Estimates, from a fitted model

For each compound: ML-estimated effective electron mass [m₀]; ML-estimated highest phonon frequency [cm-1]; ML-estimated bulk modulus B [GPa]; ML-estimated band gap [eV]
LaSeBr 1.20 204 44.7 2.9